A fitted model's guesses for possibly hypothetical materials

K2Ga2Se3O10 (space group Pnma, #62) by ML-r2SCAN => effective mass of a hole (m*_h) 7.7 m_0
a-Al2O3–ReIr interface by ML-r2SCAN (remark: a learned potential made the glass; this method failed a lab check) => effective metal work function 4.74 eV
CoAs4S8 (space group C2/m, #12) by ML-r2SCAN => predicted band-gap energy 0.06 eV
lanthanum sulfofluoride (space group P63/mmc, #194), (0001) slab, from the bulk band edges by ML-HSE06 => ionization energy 6.32 eV